# Output of a DFT surrogate for possibly hypothetical materials

At the ML-r²SCAN level, the a-Al2O3–Ni3Ag interface (remark: a learned potential made the glass; this method failed a lab check) shows an effective work function of 4.2 eV.
At the ML-r²SCAN level, the a-ZrO2–crystalline Mo3WN4 interface (remark: a learned potential made the glass; this method failed a lab check) shows an effective work function of 4.0 eV.
According to ML-r²SCAN, Y3Si on amorphous HfO2 (remark: a learned potential made the glass; this method failed a lab check) has an effective work function of 3.3 eV.
According to ML-r²SCAN, the a-ZrO2–crystalline Ru3Nb interface (remark: a learned potential made the glass; this method failed a lab check) has an effective work function of 4.2 eV.
According to ML-r²SCAN, NiIr on amorphous SiO2 (remark: a learned potential made the glass; this method failed a lab check) has an effective work function of 4.6 eV.
At the ML-r²SCAN level, the a-HfSiO4–AuIr interface, with 4.5 interfacial O atoms per nm² (remark: a learned potential made the glass; this method failed a lab check) shows an effective work function of 6.1 eV.
According to ML-r²SCAN, Al3Fe on amorphous SiO2 (remark: a learned potential made the glass; this method failed a lab check) has an effective work function of 4.0 eV.
According to ML-r²SCAN, the a-HfO2–crystalline Rh3Pt interface (remark: a learned potential made the glass; this method failed a lab check) has an effective work function of 5.0 eV.